Estimated by a model fitted to DFT

Task: estimate the surrogate r2SCAN+rVV10 result for Pm-3m TaIr3(100) on Fm-3m PtIn2(111).
Answer: interfacial work of separation 3.14 J/m2